Estimated by a model fitted to DFT

compound & symmetry & case & functional & migration barrier [eV] \\
\hline
garnet Y$_3$Al$_5$O$_{12}$ & Ia-3d & $\mathrm{Ru_{i}}$ migration, 1+ charge state & ML-predicted HSE06 & 0.98 \\
corundum aluminum(III) oxide & R-3c & $\mathrm{V_{O}}$-mediated $\mathrm{Si_{O}}$ diffusion, neutral charge state & surrogate r²SCAN & 3.54 \\
monoclinic hafnium(IV) oxide & P2$_1$/c & $\mathrm{Sr_{i}}$ migration, 2+ charge state & surrogate HSE06 & 2.39 \\
ZnSe & F-43m & Ga migration by the interstitial mechanism, zinc-blende, charge +3 & ML-predicted r²SCAN & 1.24 \\